Neural-network predictions for materials that may not exist (not calculations).

monoclinic La8FeSn2IrPd2 (C2); ML-DFT-r2SCAN; −Re(ε)/Im(ε) at a wavelength of 633 nm: 0.04